# Surrogate-model predictions for known or invented materials (not simulated directly)

ML-r²SCAN+rVV10 predicts that Cu3Au(110) grown on cubic CdSe(100) (remark: this method failed a lab check) has a work of separation of 1.57 J/m².